Estimated by a model fitted to DFT

| crystal | method | remark | work of separation [J/m²] |
|---|---|---|---|
| Cu(100) [Fm-3m] covered by Pd7Se2(100) [P21/c] | ML-r2SCAN+rVV10 | - | 2.93 |
| interface between Pd(001) and Sn-terminated Zr2SnC(0001) | ML-r2SCAN+rVV10 | this method has passed no lab check, and failed one on pairs that react | 4.03 |
| Pb(110) [Fm-3m] covered by VN(100) [Fm-3m] | ML-r2SCAN+rVV10 | - | 0.85 |
| NbRu(101) [P4/mmm] covered by Pt3Si(11-1) [C2/m] | ML-r2SCAN+rVV10 | - | 4.52 |
| BaPdS2(110) [Cmcm] covered by HfB2(10-11) [P6/mmm] | ML-r2SCAN+rVV10 | this method failed a lab check: work of separation | 1.43 |
| MnPt(110) [P4/mmm] covered by Zr(0001) [P63/mmc] | ML-r2SCAN+rVV10 | - | 4.25 |
| W(100) [Pm-3n] covered by Co2B(101) [I4/mcm] | ML-r2SCAN+rVV10 | - | 5.44 |
| C2/m Sc2Si2O7(010) on Fm-3m Rb2TeCl6(111) | ML-r2SCAN+rVV10 | - | 0.64 |